Compound	Space group	Functional	Remark	Result
hexagonal Sc$_2$PSe	P6$_3$/mmc, No. 194	ML-r2SCAN	-	formation energy per atom -1.86 eV atom⁻¹
NbRh$_3$ contact on ZnO(000-1)	-	ML-r2SCAN with HSE06 band edges	this method failed a lab check	φ$_{Bn}$ 0.11 eV
monoclinic Sc$_8$ZrSiS$_{16}$	Cm, No. 8	ML-r2SCANh	-	predicted electronic band gap 2.02 eV
R-3m PdCoO2(01-15) on F-43m InP(110)	-	ML-r2SCAN+rVV10	this method failed a lab check	interface separation energy 1.83 J m⁻²
orthorhombic LuBaHO$_2$	P2$_1$2$_1$2$_1$, No. 19	ML-HSE06	without LO-TO splitting	highest phonon wavenumber at q = 0 (without LO–TO splitting) 1162 cm⁻¹
AcAlCuBO4	Cmmm	ML-r2SCAN	-	static dielectric constant κ 14.9
orthorhombic Sn$_3$Hf$_2$O$_{10}$	Fdd2, No. 43	ML-r2SCAN+rVV10	-	bulk modulus 211 GPa
trigonal YSi$_3$BiWO$_{10}$	P-31c, No. 163	ML-HSE06, on the structure from r2SCAN+U	-	electronic dielectric constant 3.81